Estimates, from a fitted model

compound | ML-estimated bulk modulus B [GPa]
Fe0.8487Co0.0943O, 164
CeInP$_{2}$ (Fm-3m), 78
Tb0.84Ca0.16MnO3, 178
Cu$_{2}$SiSe$_{4}$, 47.5
Si$_{0.2}$Ga$_{0.8}$, 65
TiAsS$_{4}$, 22.8
In$_{1.9}$Sn$_{0.1}$O$_{3}$, 175
B$_{2}$Li$_{3}$LuO$_{6}$, 88